Values estimated by a neural network for possibly hypothetical materials (not calculations):

We ran ML-r²SCAN+rVV10 on a film of rhombohedral AgScO2 (01-12) on orthorhombic antimony (010) (remark: this method failed a lab check) and found that its work of separation is 0.44 J/m².
We ran ML-r²SCAN with HSE06 band edges on Ti2Pd3 deposited on zinc selenide (001) (remark: this method failed a lab check) and found that its ΦBn is 1.00 eV.
When P and Fe on each other's sites in FePt5P in P4/mmm (charge: 0) is calculated with ML-DFT-r2SCAN, the close anti-site pair energy is 1.71 eV.
We ran ML-DFT-r2SCAN on amorphous SiO2/HfO2 with an oxide layer of 75% Ac and 25% Ag (remark: a learned potential made the glass; this method failed a lab check; the HfO2 is largely crystalline) and found that its Vth shift is -0.802 V.
When a (010) slab of MnSr2N3 in Cmce (from the bulk band edges) is calculated with ML-DFT-r2SCAN, the ionisation energy is 1.91 eV.
When a (11-1) slab of CrMn2CuO6 in P1 is calculated with ML-r²SCAN+rVV10, the γ_surf is 1.40 J/m².
When WMgHoLiO6 in P21 is calculated with ML-PBE0 (remark: 4f levels left out), the predicted band gap Eg is 6.13 eV.
We ran ML-DFT-r2SCAN on the (111) surface of MnNiPd14 in Cmmm and found that its adsorption energy of NH3 calculated with the r²SCAN functional is -1.04 eV.